Neural-network predictions:

We ran ML-r²SCAN on NbHfSc2O (P4/mmm, no. 123) and found that its ħω_p (max) is 4.14 eV.
When BaSr3CaZn3Pd (C2) is calculated with ML-r2SCAN+rVV10, the ħω_p (max) is 2.74 eV.
We ran ML-r²SCAN on PdNi3Sr2Sb4 (P-4m2, no. 115) and found that its ħω_p (max) is 4.29 eV.
When Y4Ge2C (Cmce) is calculated with ML-r²SCAN, the ħω_p (max) is 1.07 eV.